Machine-learning estimates:

Compound, Space group, Case, Method, Formation energy [eV]
SrCa3Ga6Ag2, Amm2, "neutral silver vacancy (VAg), Ag-rich", ML-r2SCAN, 0.87
MgSiO3, R-3, "neutral oxygen vacancy (VO), O-rich", ML-r2SCAN, 6.92
WMnO4, C2/m, "neutral oxygen vacancy (VO), O-rich", ML-r2SCAN, 4.95
Al4Tl2Sn2S9, P-3m1, "neutral thallium vacancy (VTl), Tl-rich", ML-r2SCAN, 1.01
CaTiO3, Pnma, "neutral oxygen vacancy (VO), O-rich", ML-r2SCAN+U, 5.56
Tl2Ti2O7, P21, "neutral oxygen vacancy (VO), O-rich", ML-r2SCAN, 1.40
Zr2SiO6, C2, "neutral oxygen vacancy (VO), O-rich", ML-r2SCAN, 5.77
Ag2HgSnTeS3, P1, "neutral silver vacancy (VAg), Ag-rich", ML-r2SCAN+rVV10, 0.66